Surrogate-model predictions

SrMg2Sb2(10-11) covered by TeO2(101)
functional: ML-estimated r2SCAN+rVV10
W_sep: 0.92 J/m^2

SrS2(112) covered by bcc W(110)
functional: ML-estimated r2SCAN+rVV10
remark: this method failed a lab check: work of separation
W_sep: 2.92 J/m^2

AgGaTe2(110) covered by Mg2Si(110)
functional: ML-estimated r2SCAN+rVV10
W_sep: 1.41 J/m^2

YVO4(110) covered by Cu3Au(111)
functional: ML-estimated r2SCAN+rVV10
remark: this method failed a lab check: work of separation
W_sep: 0.73 J/m^2

LiCoO2(10-14) covered by ZrSe3(001)
functional: ML-estimated r2SCAN+rVV10
W_sep: 0.63 J/m^2

tetragonal BaTiO3(110) covered by InP(110)
functional: ML-estimated r2SCAN+rVV10
W_sep: 1.15 J/m^2

Li(100) covered by Mo(110)
functional: ML-estimated r2SCAN+rVV10
W_sep: 2.02 J/m^2

Mo(110) on Hf-terminated orthorhombic perovskite-structured SrHfO3(010)
functional: ML-estimated r2SCAN+rVV10
remark: this method failed a lab check: a work of adhesion's change between two substrates
W_sep: 1.77 J/m^2

P-6m2 ZrTe(11-20) on Fm-3m PbTe(100)
functional: ML-estimated r2SCAN+rVV10
remark: this method failed a lab check: work of separation
W_sep: 0.97 J/m^2

NiAl(110) on YTaO4(010) (M′-fergusonite structure)
functional: ML-estimated r2SCAN+rVV10
remark: this method failed a lab check: a work of adhesion's change between two substrates
W_sep: 0.68 J/m^2

P213 PtAl(100) on P-3m1 CaZn2P2(0001)
functional: ML-estimated r2SCAN+rVV10
remark: this method failed a lab check: work of separation
W_sep: 1.62 J/m^2

BiOF(001) covered by SrNb2O6(010)
functional: ML-estimated r2SCAN+rVV10
W_sep: 0.94 J/m^2